Output of a DFT surrogate:

## BaSiF6(11-20) (R-3m)/Sb2Se3(100) (Pnma) stack
ML-r²SCAN+rVV10 results
interface dipole Δ: 0.09 eV

## Ag(110) (Fm-3m)/YF3(010) (Pnma) stack
ML-r²SCAN+rVV10 results
interface dipole Δ: 0.39 eV

## LiBr(100) (Fm-3m)/ZnGeN2(100) (Pna2_1) stack
ML-r²SCAN+rVV10 results
interface dipole Δ: -0.51 eV

## AlAs(110) (F-43m)/P2O5(100) (Pnma) stack
ML-r²SCAN+rVV10 results
interface dipole Δ: 0.70 eV

## V3Sn(100) (Pm-3n)/GaN(100) (F-43m) stack, coincidence cell 2
ML-r²SCAN+rVV10 results
interface dipole Δ: -3.04 eV

## Cu3Sn(001) (Pmmn)/TaBO4(110) (I4_1/amd) stack
ML-r²SCAN+rVV10 results
interface dipole Δ: -0.46 eV

## RbI(100) (Fm-3m)/AlP(100) (F-43m) stack, coincidence cell 2
ML-r²SCAN+rVV10 results
interface dipole Δ: -1.67 eV

## NbSe2(0001) (P6_3/mmc)/KLuS2(10-14) (R-3m) stack
ML-r²SCAN+rVV10 results
interface dipole Δ: 0.86 eV

## P63/mmc MoS2(0001) on I4/mmm Ba2ZrS4(001)
ML-r²SCAN+rVV10 results
interface dipole Δ: 0.43 eV

## ScB2(10-11) (P6/mmm)/Cu2ZnSiTe4(103) (I-42m) stack
ML-r²SCAN+rVV10 results
interface dipole Δ: -0.88 eV

## Fm-3m Al(111) on Fm-3m Li2S(110)
ML-r²SCAN+rVV10 results
interface dipole Δ: 1.06 eV

## CsH(100) (Fm-3m)/WS2(0001) (P6_3/mmc) stack
ML-r²SCAN+rVV10 results
interface dipole Δ: -1.11 eV

## Ti5Al2C3(0001) (R-3m)/Si(100) (Fd-3m) stack
ML-r²SCAN+rVV10 results
interface dipole Δ: 0.19 eV

## Ta2N(10-10) (P-31m)/AlN(10-10) (P6_3mc) stack, coincidence cell 2
ML-r²SCAN+rVV10 results
interface dipole Δ: 0.40 eV

## RbYS2(10-14) (R-3m)/InP(100) (F-43m) stack, coincidence cell 2
ML-r²SCAN+rVV10 results
interface dipole Δ: -1.28 eV

## YH2(111) (Fm-3m)/RbLaSe2(10-14) (R-3m) stack, coincidence cell 2
ML-r²SCAN+rVV10 results
interface dipole Δ: 0.54 eV

## ThNi2(10-11) (P6/mmm)/In2Si2O7(010) (C2/m) stack
ML-r²SCAN+rVV10 results
interface dipole Δ: -0.45 eV

## SrMg2Bi2(0001) (P-3m1)/AlN(0001)A (P6_3mc) stack
ML-r²SCAN+rVV10 results
interface dipole Δ: 0.15 eV

## SrF2(110) (Fm-3m)/ZnSiAs2(110) (I-42d) stack
ML-r²SCAN+rVV10 results
interface dipole Δ: -2.40 eV

## CsO(011) (Immm)/WSe2(0001) (P6_3/mmc) stack
ML-r²SCAN+rVV10 results
interface dipole Δ: -2.23 eV

## NaI(110) (Fm-3m)/Ca2Ga2O5(010) (Ima2) stack
ML-r²SCAN+rVV10 results
interface dipole Δ: -0.62 eV

## WN(0001) (P-6m2)/MgO(100) (Fm-3m) stack
ML-r²SCAN+rVV10 results
interface dipole Δ: 2.88 eV

## F-43m AlSb(111)B on Pnma SrZnO2(100), fit 2
ML-r²SCAN+rVV10 results
interface dipole Δ: 1.85 eV

## PbF2(111) (Fm-3m)/Ag2GeS3(100) (Cmc2_1) stack
ML-r²SCAN+rVV10 results
interface dipole Δ: -0.22 eV